A machine-learned model estimated all of the following values to approximate the stated functional; they are not calculations or measurements. Some random noise has been added.

With surrogate HSE, the pair binding energy for neutral defects (energy cost of separating the pair) for the (Na$_{i}$–Co$_{i}$) defect complex in zinc-blende Si$_{0.5}$Ge$_{0.5}$ (an ordered alloy) is about 0.86 eV.
The pair binding energy (energy released on pairing) for neutral pair from neutral constituents that surrogate HSE assigns to the (La_{Ge} + W_{Ge}) complex in α-Ge is 2.21 eV.
Method: surrogate HSE; property: interstitial detachment energy (cost of moving the added interstitial far from the cluster, all species neutral); structure: the B3V cluster in diamond cubic Si (Fd-3m) with Zn at an interstitial site attached; value: 4.6 eV.
We consider a Nb–Au defect pair (Nb_Ge–Au_Ge) in α-germanium, for which the surrogate HSE association energy (neutral pair from neutral constituents, positive if bound) is 0.8 eV.
Result for Hf on Ge's site next to interstitial Al in diamond-cubic Ge (Fd-3m), surrogate HSE level, binding energy of the complex (> 0 is attractive) for neutral pair from neutral constituents: 3.3 eV.
The association energy (energy released on pairing) for neutral defects that surrogate HSE assigns to the (B_i–Ru_Si) defect complex in diamond cubic elemental silicon (Fd-3m, No. 227) is 2.5 eV.
With the surrogate HSE functional, the pair binding energy (positive means attraction) for neutral pair from neutral constituents for interstitial Cu next to interstitial Li in zinc-blende SiGe (F-43m, an ordered alloy) works out to 1.0 eV.
